Estimates for ideal, clean interfaces

| Formula | Theory | Remark | Work of separation [J/m²] |
|---|---|---|---|
| I-4 Ti3Ge(101) on R-3c InF3(01-12) | ML-estimated r²SCAN+rVV10 | this method failed a lab check: work of separation | 3 |
| Pm-3m TmTl(111) covered by Fm-3m Cu(110) | ML-estimated r²SCAN+rVV10 | - | 2.5 |
| Fm-3m SrF2(111) covered by Pmmn Cu3Al(021) | ML-estimated r²SCAN+rVV10 | this method failed a lab check: work of separation | 0.6 |
| Fm-3m MgSe(100) on I4/mmm BaO2(001) | ML-estimated r²SCAN+rVV10 | - | 0.9 |
| P6/mmm ThIr5(0001) covered by Fm-3m Pb(111) | ML-estimated r²SCAN+rVV10 | - | 3.1 |
| I-43d Cu15Si4(100) covered by Fm-3m Pb(100) | ML-estimated r²SCAN+rVV10 | - | 1.7 |
| F-43m GaAs(111)B covered by P63/mmc V2GaC(0001) | ML-estimated r²SCAN+rVV10 | this method failed a lab check: work of separation | 3.4 |
| P4/mmm CuAu(001) covered by Pnma NiSi(111) | ML-estimated r²SCAN+rVV10 | - | 3.6 |
| P63/mmc Be(0001) covered by P63/mcm Sc5Si3(0001) | ML-estimated r²SCAN+rVV10 | - | 2.4 |
| Im-3m Ta(111) covered by Fm-3m Cu(100) | ML-estimated r²SCAN+rVV10 | - | 3.7 |
| C2/m Pt3Si(110) on P-31m Ta2N(10-10) | ML-estimated r²SCAN+rVV10 | - | 4.1 |
| I4/mmm NbPd3(112) covered by Pmmn RuB2(001) | ML-estimated r²SCAN+rVV10 | - | 4.1 |
| I4/mmm Mn2Au(110) covered by Pm-3m LaMg(100) | ML-estimated r²SCAN+rVV10 | - | 2.2 |
| Pm-3m RuAl(100) covered by Im-3m W(100) | ML-estimated r²SCAN+rVV10 | - | 6.1 |
| Pm-3m Pd3Sn(111) covered by Fddd TiSi2(001) | ML-estimated r²SCAN+rVV10 | - | 3.3 |
| Nb(110) coating on ZrN(110) | ML-estimated r²SCAN+rVV10 | this method has passed no lab check, and failed one on pairs that react | 3.8 |
| P4/mmm Ba2Nb5O9(001) covered by P63/mmc Co(0001) | ML-estimated r²SCAN+rVV10 | - | 1.9 |
| P63/mmc Ti3Al(0001) covered by Fm-3m TiN(100) | ML-estimated r²SCAN+rVV10 | - | 2.6 |
| P213 RhSi(110) covered by R-3c LaCuO3(10-14) | ML-estimated r²SCAN+rVV10 | - | 3 |
| I-42d ZnSnP2(110) covered by Cmcm YGe(010) | ML-estimated r²SCAN+rVV10 | this method failed a lab check: work of separation | 1.7 |
| Fm-3m K2S(111) on F-43m BeSe(110) | ML-estimated r²SCAN+rVV10 | - | 0.2 |
| P-3m1 TiS2(0001) covered by P63/mmc Co(0001) | ML-estimated r²SCAN+rVV10 | this method failed a lab check: work of separation | 1.7 |
| P63/mmc Zn(0001) covered by Pm-3m ScPt3(110) | ML-estimated r²SCAN+rVV10 | - | 3.5 |
| Fm-3m Ni(111) covered by Pbcn V2C(010) | ML-estimated r²SCAN+rVV10 | - | 4.6 |